Surrogate-model predictions

Within surrogate HSE06, hafnium-site scandium next to hafnium-site tantalum (ScHf–TaHf) in monoclinic hafnium oxide is found to have a binding energy E_b (Sc_Hf′ + Ta_Hf′ ⇌ (Sc_Hf-Ta_Hf)′′, energy cost of separating the pair) of -0.15 eV.